Pd2NbH6 [P-62m] / ML-DFT (r2SCAN) / E$_f$ -0.04 eV per atom